Estimated by a model fitted to DFT

Q: What does ML-r2SCAN+rVV10 give for monoclinic NbTe<sub>2</sub>(20-1)/hexagonal Zn(10-10)?
A: The work of separation is 0.55 J/m².